# ML estimates

| Formula | Symmetry | Theory | Estimated onset above band gap [eV] |
|---|---|---|---|
| Sc2SiGeO7 | P1 | ML-r²SCAN shifted to the HSE06 gap | 0.15 |
| Na2SbInBr6 | R3 | ML-r²SCAN shifted to the HSE06 gap+SOC | 0.04 |
| NaCl2F7 | Pbcn | ML-r²SCAN shifted to the HSE06 gap | 0.14 |
| KCdBr2F | P21/c | ML-r²SCAN+rVV10 shifted to the HSE06 gap | 0.15 |
| ZnCsH | Cmmm | ML-r²SCAN+rVV10 shifted to the HSE06 gap | 0.14 |
| P10H10V | P21/c | ML-r²SCAN+rVV10 shifted to the HSE06 gap | 0.15 |
| Cs4MgSb2PbF18 | Fm-3m | ML-r²SCAN shifted to the HSE06 gap+SOC | 0.42 |
| C4H5CdClN2S3 | P21/c | ML-r²SCAN+rVV10 shifted to the HSE06 gap | 0.07 |